These calculated values have been blurred a little, so none is exact.

Note that the approximate r2SCAN meta-GGA segregation energy at the most favourable site for the Pd(P) alloy at 400 K is -1.81 eV.
In this work, the segregation energy at the most favourable site for Ga in Ti at 750 K at the approximate r2SCAN meta-GGA level is about -0.26 eV.
With the approximate r2SCAN meta-GGA functional, the segregation energy at the most favourable site for the Pt(Hg) alloy at 500 K works out to about -0.65 eV.
For the Cu(Sc) alloy at 850 K, the segregation energy at the most favourable site at the approximate r2SCAN meta-GGA level of theory is -1.0 eV.
[approximate r2SCAN meta-GGA] The segregation energy at the most favourable site for Ta in Ag at 500 K is -0.16 eV.
Q: What is the approximate r2SCAN meta-GGA segregation energy at the most favourable site for Cr in W at 500 K? A: about -0.6 eV.
The segregation energy at the most favourable site obtained with approximate r2SCAN meta-GGA for Na in Ti at 800 K is -0.91 eV.
In approximate r2SCAN meta-GGA, the segregation energy at the most favourable site associated with the Au(Ru) alloy at 750 K is -0.03 eV.
The approximate r2SCAN meta-GGA data give the segregation energy at the most favourable site for the Ti(Nb) alloy at 600 K as about -0.27 eV.
Approximate r2SCAN meta-GGA puts the segregation energy at the most favourable site for Cr in Pt at 900 K at about -0.3 eV.
The segregation energy at the most favourable site for the W(Tc) alloy at 400 K, according to approximate r2SCAN meta-GGA, is -0.7 eV.
